The numbers that follow are not calculations or measurements: all are machine-learned estimates of what the specified method would give. Some random noise has been added.

Note that the ML-estimated HSE06 neutral-state binding energy for the first-neighbour pair formed by substitutional H on the Se site and an interstitial Cu atom in bulk 2H-WSe2 is about 0.82 eV.
Here the pair binding energy (neutral charge states, negative if unbound) for the Bi_O substitutional defect immediately neighbouring an extra Co atom between lattice sites in cuprite Cu2O is given by ML-estimated HSE06 as about 1.4 eV.
Within the ML-estimated HSE06 approximation, the defect binding energy (pair and separate parts all uncharged, positive means bound) for Ag on the Si sublattice and Mo at a site normally held by Si side by side in 4H-SiC takes the value 1.14 eV.
For a defect pair in hexagonal La2O3 with Ni substituting for La next to an interstitial vanadium atom, we find the ML-estimated HSE06 association energy (energy released on pairing, with all species neutral) to be 3.96 eV.
